In place of calculations or measurements, all entries below give a machine-learned model's estimate of what the named method would yield. Some random noise has been added.

Entry for Au on Ti's site next to Bi on O's site in rutile TiO2 (P42/mnm): ML-estimated HSE06 pair binding energy (neutral pair from neutral constituents, > 0 is attractive) = 3.78 eV.
Result for F on O's site next to interstitial Zr in Si2N2O (Cmc21), ML-estimated HSE06 level, Eb for neutral pair from neutral constituents (isolated defects minus complex): 1.40 eV.
The ML-estimated HSE06 result for the pair binding energy of the F_Se substitutional defect and substitutional scandium on the W site in adjacent positions in the ML WSe2 lattice (remark: all defects neutral) is 2.5 eV.
We report the ML-estimated HSE06 binding energy (positive if they attract) (between neutral defects) for Bi on In's site next to vanadium on In's site in bixbyite In2O3 (Ia-3) as about 0.92 eV.
The table lists the ML-estimated HSE06 binding energy (positive if they attract) (between neutral defects) for the (Zr_i–W_C) defect complex in diamond (C) as 5.0 eV.
[ML-estimated HSE06] The binding energy (positive if they attract) (between neutral defects) for Al on B's site next to interstitial F in h-BN (P63/mmc) is about 2.2 eV.
Entry for Au_i–V_Ga in wurtzite GaN (P63mc, hexagonal): ML-estimated HSE06 association energy for neutral defects (energy cost of separating the pair) = 6.22 eV.
ML-estimated HSE06 predicts the pairing energy (neutral pair from neutral constituents, positive if bound) for C at an interstitial site neighboring Au at an interstitial site in GaP to be about 1.4 eV.
Within the ML-estimated HSE06 approximation, the neutral complex binding energy for the nearest-neighbour pair of substitutional bismuth on the Se site and an added scandium atom on top of the layer in ML MoSe2 takes the value 1.1 eV.
Turning to interstitial Al next to interstitial H in 2H-WSe2 (P63/mmc), the ML-estimated HSE06 binding energy (positive if they attract) (between neutral defects) amounts to about 0.5 eV.
The E_b (neutral pair from neutral constituents, > 0 is attractive) obtained with ML-estimated HSE06 for the Ru–Cl complex (Ru_La–Cl_O) in rhombohedral lanthanum aluminate is about 2.19 eV.
